| Formula | Symmetry | System | Theory | Remark | Result |
|---|---|---|---|---|---|
| Ta5Ti8Fe2Mo2 intermetallic | P-3 | (10-10) surface | ML-r2SCAN meta-GGA | - | surface energy 2.30 J m⁻² |
| AgCoSnS4 | Imma | - | ML-r2SCAN meta-GGA | without LO-TO splitting | ω_max(Γ) 387 cm⁻¹ |
| IrPdPt2 intermetallic | P4/mmm | Pd/Pt site exchange, charge: 0 | ML-r2SCAN meta-GGA | - | defect formation energy E_form of a closely spaced antisite pair 0.04 eV |
| As3Ba2FPd4 | P-4m2 | - | ML-r2SCAN meta-GGA | - | plasma frequency ωp 3.54 eV |
| hollandite-type AlKO8Ti3 | Cm | (010) surface | ML-r2SCAN meta-GGA | - | surface energy 1.05 J m⁻² |
| YNbO4(010) with a PtSe2(0001) overlayer | - | - | ML-r2SCAN+rVV10 with HSE06 band edges | this method failed a lab check | n-type barrier height 1.70 eV |
| wurtz-stannite CdGeLi2S4 | - | temperature: 300 | ML-r2SCAN+rVV10 | - | isotope-pure κph at T = 300 K, averaged over directions (BTE, r2SCAN) 5.2 W/m·K |
| TiCuSc2 intermetallic | P4/mmm | - | ML-r2SCAN meta-GGA | - | predicted band gap Eg 0.00 eV |
| BaC2MgO6 | R-3c | at 300 K | ML-r2SCAN meta-GGA | - | phonon thermal conductivity of the isotopically pure crystal 1.43 W/m·K |
| BrH2LaO2 | P2_1/m | - | ML-r2SCAN meta-GGA | - | heat of formation -2.23 eV atom⁻¹ |
| lithium zirconium nitride (LiZr3N4) | Pm-3m | - | ML-DFT (PBEsol) | - | predicted band gap Eg 0.00 eV |
| Ba2ZnO3(001)/MgB4(001) heterostructure | - | - | ML-r2SCAN+rVV10 with HSE06 band edges | - | valence band offset (film relative to the substrate) -3.37 eV |
| CrO12P3TiZn | C2/c | - | ML-PBEsol+U | without LO-TO splitting | ω_max(Γ) 1204 cm⁻¹ |
| Be3Ge3Rb6Se12Te2 | I-4 | - | ML-r2SCAN+rVV10 | - | hole effective mass mp* 3.3 m_e |
| alpha-O8W2Zr | - | Al dopant on a Zr site (Al_Zr) | an ML model of the study of a defect (r2SCAN, against HSE06's band edges, with one trapped carrier's self-interaction removed) | further charges may be stable | ΔEf of the defect at midgap under optimal growth conditions for its formation 0.99 eV |
| Ca3LaZrGa3Cu3 | P-6m2 | (11-26) surface | ML-r2SCAN+rVV10 | - | surface energy 1.10 J m⁻² |
| AgN3O4 | Pbca | - | ML-r2SCAN meta-GGA | - | hole effective mass mp* 5.2 m_e |
| MgFeZn2 intermetallic | Cmcm | neutral Mg-site vacancy (V_Mg), Mg-rich | ML-r2SCAN meta-GGA | - | formation enthalpy 1.30 eV |
| CaAl2 on a SiGe(001) substrate | - | - | ML-r2SCAN with HSE06 band edges | this method failed a lab check | n-type barrier height 0.43 eV |
| Na(110)/Al5C3N(0001) stack | - | - | ML-r2SCAN+rVV10 | this method failed a lab check | work of separation W_sep 0.40 J m⁻² |
| amorphous Fe94Al6 alloy | - | - | ML-r2SCAN meta-GGA | a learned potential made the glass | volumetric mass density 7.35 g/cm^3 |
| crystalline NbAlN2 on amorphous HfO2 | - | - | ML-r2SCAN meta-GGA | a learned potential made the glass; this method failed a lab check | effective work function (EWF) 3.92 eV |
| sodium copper fluoride (Na3CuF6) | R-3 | (10-11) surface, from the bulk band edges | ML-HSE06 hybrid DFT | - | ionization potential (IP) 9.06 eV |
| Sc8GaSn2 intermetallic | C2/m | - | ML-r2SCAN meta-GGA | - | plasma frequency ωp 1.51 eV |
| GeS(100) with an In(110) overlayer | - | - | ML-r2SCAN+rVV10 with HSE06 band edges | this method failed a lab check | n-type barrier height 0.74 eV |
| a-Ge60Te34Zn6 | - | - | ML-r2SCAN with HSE06's shift | a learned potential made the glass; this method failed a lab check | predicted Tauc bandgap Eg 0.41 eV |
| amorphous As43Ge8Se33Te16 | - | - | ML-r2SCAN+D3 | a learned potential made the glass | ΔE_form 0.02 eV atom⁻¹ |
| largely disordered BeHf on amorphous ZrO2 with 2 O/nm² between them | - | - | ML-r2SCAN meta-GGA | a learned potential made the glass; this method failed a lab check | effective work function (EWF) 3.54 eV |
| lanthanum yttrium niobium oxide (LaYNb2O8) | P-1 | Nb-on-La antisite defect (Nb_La) | ML-r2SCAN with HSE06 band edges | further charges may be stable | (0/-1) defect level above the top of the valence band 4.50 eV |
| cesium aluminum oxide (Cs2Al3O8) | P-3 | - | ML-r2SCAN+U | - | incompressibility 39.7 GPa |
| Cu2CdSiSe4 | P-1 | - | ML-r2SCAN+rVV10 | - | heat of formation -0.43 eV atom⁻¹ |
| yttrium vanadium oxide (YVO3) | P6_3cm | - | ML-r2SCAN+U | - | electron effective mass m* 3.0 m_e |